Estimates from a network trained on simulations for real and hypothetical materials

According to ML-r2SCAN+rVV10 with HSE06 band edges, Ir(111) on Hf-ended SrHfO3(101) (orthorhombic perovskite structure) has an electron barrier of 3.2 eV.
According to ML-r²SCAN, amorphous Ti63Nb32Zn5 oxide (remark: a learned potential made the glass) has a static dielectric constant of 29.
At the ML-r2SCAN with HSE06 band edges level, a zinc interstitial defect (Zn_i) in ScInO3 (space group #148) (in the growth that favours it most) (remark: further charges may be stable) shows a formation energy with Fermi level in mid gap of 0.9 eV.
At the ML-r²SCAN level, Cd2GaTe2I3 (space group #58) shows a shear modulus of 8 GPa.
According to ML-r²SCAN, Ba and Nd on each other's sites in BaNdO(BO3) (space group Pnma) (charge: 0) has an energy to exchange two nearby atoms of 1.4 eV.
At the ML-r²SCAN level, Sb3CuO2S3 (space group #62) shows a hole mass of 2.0 m_e.
At the ML-r2SCAN with HSE06 band edges level, the AlN(000-1)/Co2Si interface (remark: this method failed a lab check) shows an electron barrier of 2.9 eV.
At the ML-r²SCAN level, Ca5Lu2O8 (space group #139) (at 300 K) shows an isotopically pure lattice thermal conductivity of 7 W/(m K).
According to ML-r²SCAN, La3Pd4Sc4 (space group #71) (remark: without LO-TO splitting) has a top optical phonon of 209 cm⁻¹.
At the ML-r2SCAN+rVV10 level, GaSn2Sb (space group #122) shows a bulk modulus of 47 GPa.
At the ML-r2SCAN+rVV10 with HSE06 band edges level, LiCoO2(10-14) [R-3m]/CuGaS2(110) [I-42d], coincidence cell 2 shows a valence offset (film less substrate) of -1.3 eV.
According to ML-r2SCAN+rVV10 with HSE06 band edges, HoAs(100) [Fm-3m] deposited on CdBr2(0001) [P63mc] [4H polytype] (remark: this method failed a lab check; 4f levels left out) has an electron barrier of 0.1 eV.